compound & space group & case & theory & remark & (0/1+) defect level above the top of the valence band [eV] \\
\hline
Mg$_{2}$Hf$_{5}$O$_{12}$ & P$\bar{1}$ & O$_{i}$ center & ML-hybrid DFT (HSE06) & further charges may be stable & 0.91 \\
cadmium selenide & F$\bar{4}$3m & Cd$_{Se}$ center & ML-hybrid DFT (HSE06) & further charges may be stable & 1.41 \\
Ca$_{2}$InSbN$_{4}$ & Pmn2$_{1}$ & Ge$_{In}$ center & ML-r2SCAN with HSE06 band edges & further charges may be stable & 2.02 \\
antimony(III) telluride & C2/m & I$_{Te}$ center & ML-DD-RSH-CAM & further charges may be stable & 0.47 \\